Surrogate-model predictions

Fd-3m MgCu2(110) on Fm-3m HoN(100) / estimated r2SCAN+rVV10 (remark: this method failed a lab check: work of separation) / ideal work of separation (W$_{sep}$) 1.83 J m-2
Pd$_3$S(001) (Cmcm) grown on Nb$_6$C$_5$(110) (C2/m) / estimated r2SCAN+rVV10 / ideal work of separation (W$_{sep}$) 3.31 J m-2